Wherever a method is named below, the value is a machine-learned estimate of what it would give, not a calculation or measurement. Some random noise has been added.

Estimated dopant segregation energy (best interface site relative to the semiconductor interior, negative if the interface is preferred) for Zn occupying one Si site at the silicon(111) face beneath a layer of calcium (fcc) (remark: an idealized interface) (estimated DFT-r2SCAN): -1.4 eV.
If you need the segregation energy (minimum dopant energy over interface sites minus its energy within the semiconductor) for an interface between nickel disilicide and germanium(100) containing P on a host lattice site (remark: an idealized interface), estimated DFT-r2SCAN gives -1.28 eV.
The value we adopt for the estimated DFT-r2SCAN segregation energy of a single S atom replacing Ge at the boundary between germanium(100) and a film of zirconium monosilicide (remark: an idealized interface) is -3.43 eV.
The short answer is that the estimated DFT-r2SCAN segregation energy per atom (most stable interface position minus a position inside the semiconductor) for the NbIr/silicon(110) interface with an extra Nb atom between lattice sites (remark: an idealized interface) is -1.6 eV.
For the interface segregation energy (referenced to the dopant inside the semiconductor, negative if the best interface site attracts it) for the Mo_i defect at the interface of amorphous Ta0.7La0.3O2.2 on silicon(100) (remark: an idealized interface; a learned potential made the glass), the estimated DFT-r2SCAN value is 0.4 eV.
If you need the segregation energy per atom (most stable interface position minus a position inside the semiconductor) for C on a host lattice site where YGa (relaxed from COD 2310244) meets germanium(100) (remark: an idealized interface), estimated DFT-r2SCAN gives -0.6 eV.
The estimated DFT-r2SCAN number for the bulk-to-interface segregation energy of one Ti atom in an interstitial position placed at the CuAl (relaxed from COD 9017528)-on-silicon(111) interface (remark: an idealized interface) is -1.99 eV.
Within estimated DFT-r2SCAN, the segregation energy per atom (most stable interface position minus a position inside the semiconductor) for a single Hf interstitial located at the germanium(110)/Mo3Ge boundary (remark: an idealized interface) comes to -3.3 eV.
The segregation energy (minimum dopant energy over interface sites minus its energy within the semiconductor) obtained with estimated DFT-r2SCAN for As occupying one Ge site at the germanium(100) face beneath a layer of amorphous lanthanum oxide (remark: an idealized interface; a learned potential made the glass) is about -0.6 eV.
Result for an interstitial Mo atom at an interface site in the alpha-FeSi2/silicon(100) stack (remark: an idealized interface), estimated DFT-r2SCAN level, segregation energy (best interface site versus semiconductor bulk, negative values favour pile-up): -2.4 eV.
We report the estimated DFT-r2SCAN segregation energy (energy change on moving the dopant from inside the semiconductor to its most stable interface site) for Ga substituting for Si at the Zr5Ge3/silicon(111) interface (remark: an idealized interface) as about -0.84 eV.
